Approximate values from a learned model for possibly hypothetical materials (not simulated directly).

With ML-r2SCAN, we obtain for copper containing dissolved scandium at 450 kelvin a ΔG_seg (bulk → GB) of -0.86 eV.

With ML-r2SCAN, we obtain for cobalt containing dissolved titanium at 600 kelvin a ΔG_seg (bulk → GB) of -0.36 eV.

With ML-r2SCAN, we obtain for rhodium containing dissolved platinum at 500 kelvin a ΔG_seg (bulk → GB) of -0.22 eV.

With ML-r2SCAN, we obtain for gold containing dissolved copper at 550 kelvin a ΔG_seg (bulk → GB) of -0.15 eV.